Wherever a method is named below, the value is a machine-learned estimate of what it would give, not a calculation or measurement. Some random noise has been added.

If surrogate HSE is used for WS2 monolayer with one Sb atom in place of a host S atom sitting right next to one Ni atom in place of a host W atom, the resulting complex binding energy (sum of the two neutral formation energies minus that of the neutral pair) is 1.3 eV.
The binding energy Eb (energy cost of separating the pair) for neutral defects obtained with surrogate HSE for V_O-Scᵢ in wurtzite zinc monoxide (P6₃mc, #186) is 1.1 eV.
For the E_b (positive if bound) for neutral defects for a complex of a C substitutional on O and a F substitutional on O in θ-alumina (C2/m, no. 12), the surrogate HSE value is 2.8 eV.
Result for a Se-on-As substitution complexed with a Zn interstitial defect in zinc-blende BAs, surrogate HSE level, complex binding energy for neutral defects (isolated defects minus complex): about 0.8 eV.
For reference, the surrogate HSE binding energy of the complex for neutral defects (energy released on pairing) for H on O's site next to Sn on Si's site in ZrSiO4 (I41/amd) is 1.3 eV.
The predicted binding energy (positive if they attract) (between neutral defects) for Pd on Ce's site next to interstitial vanadium in ceria (CeO2) (Fm-3m), using surrogate HSE, is about 4.1 eV.
Note that the surrogate HSE binding energy (positive if they attract) (between neutral defects) for a defect pair of La on the B site and an As-site vacancy in cubic BAs (F-43m) is about 4.9 eV.
With the surrogate HSE functional, the binding energy (neutral pair from neutral constituents, isolated defects minus complex) for a Pt–Ta defect pair (Pt_Si–Ta_i) in sinoite (disilicon dinitride oxide) works out to about 8.98 eV.
For reference, the surrogate HSE pairing energy (neutral defects, positive means attraction) for an Al-site vacancy next to Fe incorporated on the Al sublattice in θ-Al₂O₃ (C2/m) is about 1.9 eV.
Turning to a Sr atom occupying a Ga lattice site paired with an O interstitial in zinc-blende GaAs, the surrogate HSE pair binding energy (isolated defects minus complex) for neutral defects amounts to 1.30 eV.
Method: surrogate HSE; property: binding energy (positive if they attract) (between neutral defects); structure: a complex of nickel at the germanium position and nitrogen at the oxygen position in α-quartz GeO2 (P3_121, No. 152); value: 2.17 eV.
Checked the surrogate HSE pairing energy (neutral pair from neutral constituents, isolated defects minus complex) for Agᵢ-Bi_S in molybdenite (moly disulfide) (P6₃/mmc, #194) and got 0.71 eV.
